Surrogate-model predictions for materials that may not exist (not calculations).

compound  space group  system  functional  remark  result
RbBi3Te3Pb2I8  P-1  -  ML-optB86b-vdW  -  formation energy -0.51 eV per atom
Mo3O3N  Pbam  -  ML-r²SCAN  -  bulk modulus 255 GPa
hexagonal SrCaP2 (strontium calcium phosphide)  P-62m  C atom occupying a P lattice site (CP)  ML-r2SCAN+rVV10 with HSE06 band edges  further charges may be stable  transition level above valence band (0/-1) 0.98 eV
β-Al0.75In0.5Ga0.75O3/β-Al0.25In0.25Ga1.5O3 interface grown on β-In0.5Ga1.5O3(−201)  -  -  an ML model of a dielectric-dependent hybrid + SOC  this method failed a lab check  hole barrier from the first layer into the second 0.07 eV
rhombohedral HfO4Te  R3m  -  ML-r²SCAN  -  hole mass 2.12 m_e
tetragonal Ca2Ta5O9 (calcium tantalum oxide)  P4/mmm  tantalum–calcium anti-site defect pair, charge: 0  ML-r²SCAN  -  energy to exchange two nearby atoms 4.36 eV
monoclinic La4Ti3O12 (lanthanum titanium oxide)  P21/c  T = 300 K  ML-r²SCAN  -  isotopically pure lattice thermal conductivity 2.14 W/(m K)
CsNa2LiGe2Sn2  Pnma  (210) surface  ML-r²SCAN  -  ionization potential 3.10 eV
amorphous Sr39Ti33Si28 oxide  -  -  an ML model of a learned potential  -  density 3.84 g/cm³
trigonal BaO2Se2SrZn2  P3m1  Li atom occupying a Sr lattice site (LiSr)  ML-DD-RSH-CAM  further charges may be stable  transition level above valence band (+1/0) 0.50 eV
Bi2O2Se(103) covered by ZnO(10-10)  -  -  ML-r2SCAN+rVV10  this method failed a lab check  work of separation 1.11 J/m²
KNbO3/NaTaO3 interface grown on Sr0.5Ca0.5ZrO3(001)  -  -  an ML model of a dielectric-dependent hybrid + SOC  this method failed a lab check  hole barrier from the first layer into the second 0.25 eV
monoclinic Ag2BaS2Se2Si  C2  -  ML-r2SCAN+rVV10  without LO-TO splitting  highest zone-center phonon frequency 508 cm⁻¹
amorphous Si0.15As0.33Sb0.19Te0.33  -  -  ML-r2SCAN+rVV10  a learned potential made the glass  density 5.08 g/cm³
Ga2GeTe2  P1  -  ML-r²SCAN  -  formation energy -0.29 eV per atom
amorphous B83Si17  -  -  ML-r²SCAN  a learned potential made the glass  formation energy 0.14 eV/atom
In(101) on HfC(001) (rock salt structure)  -  -  ML-r2SCAN+rVV10  this method failed a lab check  work of separation 1.56 J/m²
orthorhombic gallium tantalate  Pbcn  (001) slab  ML-r²SCAN  -  ionization potential 7.99 eV
monoclinic Al-Zn-Cu compound AlZn2Cu2  C2/m  copper–aluminum anti-site defect pair, charge: 0  ML-r²SCAN  -  energy to exchange two nearby atoms 0.29 eV
Pb(111) on hexagonal CdS(0001)A  -  -  ML-r2SCAN+rVV10 with HSE06 band edges  this method failed a lab check  electron barrier 0.44 eV
monoclinic La-Ag-Zn compound LaAgZn  C2/m  (11-2) slab  ML-r2SCAN+rVV10  -  work function 3.31 eV
AgTaO3/SrTi0.75Hf0.25O3 interface grown on Ba0.5Sr0.5TiO3(001)  -  -  an ML model of a dielectric-dependent hybrid + SOC  this method failed a lab check  hole barrier from the first layer into the second 0.50 eV
tetragonal Ca-Pt-Mg compound Ca2PtMg  P4/mmm  -  ML-r²SCAN  -  formation energy -0.53 eV per atom
tetragonal Na2Ca3Ag4F12 (sodium calcium silver fluoride)  I41/a  -  ML-r²SCAN  -  mean electron effective mass 0.63 electron masses